Surrogate-model predictions

When ZrNi3(10-10) on a GaP(100) substrate is calculated with ML-r²SCAN+rVV10 (remark: this method failed a lab check: work of separation), the W_sep is 2.97 J m-2.
We ran ML-r²SCAN+rVV10 on LaSe(100) on a BaSnO3(100) substrate (remark: this method failed a lab check: work of separation) and found that its W_sep is 3.65 J m-2.
We ran ML-r²SCAN+rVV10 on Zr2Ni(211) on a Ti5Te4(110) substrate and found that its W_sep is 1.91 J m-2.
When NiAl(110)/InTaO4(−111) is calculated with ML-r²SCAN+rVV10 (remark: this method failed a lab check: a work of adhesion's change between two substrates), the W_sep is 1.28 J m-2.